Machine-learning estimates, not calculations

ZrSiO4 [I41/amd], +2 state of Be atom at an interstitial site, zircon-type | estimated r2SCAN | migration barrier: 0.54 eV
rutile GeO2, nearest-neighbor pair of interstitial Fe and substitutional Se on the O sublattice | ML-predicted HSE06 (remark: shallow levels aren't counted) | ε(+4/+3) referenced to the valence band edge: 0.31 eV